Neural-network predictions for possibly hypothetical materials (not first-principles results).

[ML-DD-RSH-CAM] AgMg2InSe4 in I-42m, Tb on Mg's site (remark: further charges may be stable; 4f levels left out): transition level above valence band (+1/0) = 2.77 eV
[ML-DFT (r2SCAN)] GaCr5Se8 in C2/m, no. 12: static dielectric constant = 24.4
[ML-r2SCAN with HSE06 band edges] Y2In on InP(110) (remark: this method failed a lab check): electron barrier = 0.16 eV
[ML-r2SCAN+rVV10] Cmc21 WP2(010) on P-3m1 SrZn2P2(10-11) (remark: this method failed a lab check): work of separation = 0.64 J/m²
[ML-r2SCAN+rVV10] Cd (0001) on top of rutile-type IrO2 (100) (remark: this method failed a lab check): work of separation = 1.94 J/m²
[ML-RPBE] (112)-oriented Bi2CdO4 surface in I4/mmm, no. 139: adsorption energy of N by RPBE = 2.29 eV
[ML-DFT (r2SCAN)] (01-18)-oriented Sc2SeS surface in R-3m, no. 166: surface energy = 0.61 J/m²
[ML-DFT (r2SCAN)] Cs9Na3Hf2Cr6Sn2O32 in P2_1, no. 4: hole mass = 33 m_e